Estimated by a model fitted to DFT

## TaC(100) (Fm-3m)/MgB<sub>4</sub>(101) (Pnma) interface
surrogate r2SCAN+rVV10 results
remark: this method failed a lab check: work of separation
work of separation: 2.2 J/m²

## ZrNi<sub>3</sub>(0001) (P6<sub>3</sub>/mmc)/Mo<sub>2</sub>B(101) (I4/mcm) interface
surrogate r2SCAN+rVV10 results
work of separation: 4.47 J/m²

## CuAu(001) (P4/mmm)/Ca<sub>4</sub>Al<sub>6</sub>O<sub>13</sub>(100) (I-43m) interface
surrogate r2SCAN+rVV10 results
remark: this method failed a lab check: work of separation
work of separation: 1.08 J/m²

## Fm-3m Co(100) on Fm-3m Mg2Ge(110)
surrogate r2SCAN+rVV10 results
remark: this method failed a lab check: work of separation
work of separation: 2.72 J/m²